compound	space group	method	remark	result
Ba2Sr2Al2GaNbO12	Pmmm	ML-HSE06	-	estimated band gap 0.51 eV
Mg$_{2}$SiO$_{4}$(100) (olivine type)/Ca(001) interface	-	ML-r2SCAN+rVV10 with HSE06 band edges	-	E$_{c}$ − E$_{F}$ at the interface 1.49 eV
Ir1 W1 Y1(013)	Imma	ML-r²SCAN	-	vacuum work function 3.69 eV
amorphous As29P8Se63	-	ML-r2SCAN+rVV10	a learned potential made the glass	dens. 4.24 g cm⁻³